{"formula": "titanium-iron-phosphorus metallic glass (65 at.% Ti, 16 at.% Fe and 19 at.% P)", "xc": "ML-r2SCAN", "remark": "a learned potential made the glass", "density [g/cm³]": 5.05}
{"formula": "amorphous Bi52Sn25B23 oxide", "xc": "ML-r2SCAN+rVV10", "remark": "a learned potential made the glass", "density [g/cm³]": 7.18}
{"formula": "amorphous Te53Ti47 oxide", "xc": "ML-r2SCAN+rVV10", "remark": "a learned potential made the glass", "density [g/cm³]": 4.84}
{"formula": "a-Al-Ti-O (cation ratio Al:Ti = 63:37)", "xc": "ML-r2SCAN+rVV10", "remark": "a learned potential made the glass", "density [g/cm³]": 3.50}
{"formula": "a-Si₃₀.₁Zr₇.₅O₃₆.₈N₂₅.₆", "xc": "ML-r2SCAN+rVV10", "remark": "a learned potential made the glass", "density [g/cm³]": 3.25}
{"formula": "amorphous Si76Al13B11 oxide", "xc": "ML-r2SCAN+rVV10", "remark": "a learned potential made the glass", "density [g/cm³]": 2.22}
{"formula": "a-In-Zn-Al-Ge-O (cation ratio In:Zn:Al:Ge = 73:17:6:4)", "xc": "ML-r2SCAN+rVV10", "remark": "a learned potential made the glass", "density [g/cm³]": 6.45}
{"formula": "amorphous Hf67K17Zr16 oxide", "xc": "ML-r2SCAN+rVV10", "remark": "a learned potential made the glass", "density [g/cm³]": 7.82}
{"formula": "amorphous Hf85Zr8Lu7 oxide", "xc": "ML-r2SCAN+rVV10", "remark": "a learned potential made the glass", "density [g/cm³]": 9.19}
{"formula": "a-Sc-Al-Si-O (cation ratio Sc:Al:Si = 72:16:12)", "xc": "ML-r2SCAN+rVV10", "remark": "a learned potential made the glass", "density [g/cm³]": 3.56}
{"formula": "amorphous arsenic-tellurium-selenium (3 at.% As, 22 at.% Te and 75 at.% Se)", "xc": "ML-r2SCAN+rVV10", "remark": "a learned potential made the glass", "density [g/cm³]": 4.65}
{"formula": "a-In-Zn-W-Ga-O (cation ratio In:Zn:W:Ga = 39:33:21:7)", "xc": "ML-r2SCAN+rVV10", "remark": "a learned potential made the glass", "density [g/cm³]": 6.53}
{"formula": "amorphous As17Ge28Ga15Te40", "xc": "ML-r2SCAN+rVV10", "remark": "a learned potential made the glass", "density [g/cm³]": 5.31}
{"formula": "a-Hf-Si-Ta-O (cation ratio Hf:Si:Ta = 47:35:18)", "xc": "ML-r2SCAN+rVV10", "remark": "a learned potential made the glass", "density [g/cm³]": 6.41}
{"formula": "amorphous Fe68Si15Ge14Zn3 oxide", "xc": "ML-r2SCAN+rVV10", "remark": "a learned potential made the glass", "density [g/cm³]": 4.44}
{"formula": "iron-nickel-tantalum-niobium metallic glass (78 at.% Fe, 12 at.% Ni, 6 at.% Ta and 4 at.% Nb)", "xc": "ML-r2SCAN", "remark": "a learned potential made the glass", "density [g/cm³]": 8.71}